Machine-learning estimates, not calculations

[ML-estimated r2SCAN+rVV10] trigonal La2O2S(01-11)/orthorhombic ZnSiN2(100) interface: W_sep = 1.6 J/m^2
[ML-estimated r2SCAN+rVV10] P6/mmm TiB2(10-11) on R-3m CuAlO2(01-12) (remark: this method failed a lab check: work of separation): W_sep = 1.4 J/m^2
[ML-estimated r2SCAN+rVV10] K(110) bonded to lithium niobate-structured LiNbO3(11−20) (remark: this method failed a lab check: a work of adhesion's change between two substrates): W_sep = 0.9 J/m^2
[ML-estimated r2SCAN+rVV10] cubic Mo3Si(100)/rock-salt LaBi(100) interface: W_sep = 2.3 J/m^2
[ML-estimated r2SCAN+rVV10] Co(0001) bonded to rock salt-structured NbN(001) (remark: this method has passed no lab check, and failed one on pairs that react): W_sep = 3.1 J/m^2
[ML-estimated r2SCAN+rVV10] cubic ScPd3(111)/α-Pt2Si(112) interface: W_sep = 3.3 J/m^2
[ML-estimated r2SCAN+rVV10] orthorhombic Zr3AlN(010)/hexagonal NbSi2(10-10) interface: W_sep = 3.9 J/m^2
[ML-estimated r2SCAN+rVV10] cubic BaMoO3(100)/InSe(0001) (P6_3/mmc) interface (remark: this method failed a lab check: work of separation): W_sep = 0.8 J/m^2
[ML-estimated r2SCAN+rVV10] In(101) on C(001) (diamond structure) (remark: this method failed its lab check): W_sep = 1.6 J/m^2
[ML-estimated r2SCAN+rVV10] cubic RhSi(110)/rhombohedral CuInO2(01-12) interface (remark: this method failed a lab check: work of separation): W_sep = 1.5 J/m^2
[ML-estimated r2SCAN+rVV10] Im-3m Mo(110) on Pm-3m LaB6(111): W_sep = 3.5 J/m^2
[ML-estimated r2SCAN+rVV10] tetragonal BaNb4O6(001)/body-centered tetragonal In(110) interface: W_sep = 0.8 J/m^2
[ML-estimated r2SCAN+rVV10] hcp Os(0001)/β-PbF2(111) interface (remark: this method failed a lab check: work of separation): W_sep = 0.9 J/m^2
[ML-estimated r2SCAN+rVV10] R-3m Sb(0001) on R-3c PrAlO3(01-12) (remark: this method failed a lab check: work of separation): W_sep = 0.6 J/m^2
[ML-estimated r2SCAN+rVV10] P42/mnm Ti2N(110) on C2/m Hf2Te(001): W_sep = 2.3 J/m^2
[ML-estimated r2SCAN+rVV10] P63/mmc Co(10-10) on Fm-3m Al(100): W_sep = 3.7 J/m^2
[ML-estimated r2SCAN+rVV10] tetragonal VNi3(001)/trigonal CdAs2O6(10-12) interface (remark: this method failed a lab check: work of separation): W_sep = 3.4 J/m^2
[ML-estimated r2SCAN+rVV10] Ir(111) bonded to Si-terminated A15-structured V3Si(111) (remark: this method has passed no lab check, and failed one on pairs that react): W_sep = 5 J/m^2
[ML-estimated r2SCAN+rVV10] tetragonal FePt(001)/tetragonal Pd4Se(100) interface: W_sep = 4.2 J/m^2
[ML-estimated r2SCAN+rVV10] orthorhombic Al4CO4(010)/tetragonal InPS4(100) interface: W_sep = 1.3 J/m^2
[ML-estimated r2SCAN+rVV10] cubic Pd3Sn(100)/rock-salt MgO(100) interface (remark: this method failed a lab check: work of separation): W_sep = 1.4 J/m^2
[ML-estimated r2SCAN+rVV10] rhombohedral MgAl2Se4(0001)/hexagonal ZnO(0001)B interface: W_sep = 0.4 J/m^2
[ML-estimated r2SCAN+rVV10] rhombohedral Y2C(0001)/cubic YZn(100) interface: W_sep = 2.3 J/m^2
[ML-estimated r2SCAN+rVV10] monoclinic Pt3Si(110)/cubic CoSi2(111) interface: W_sep = 3.4 J/m^2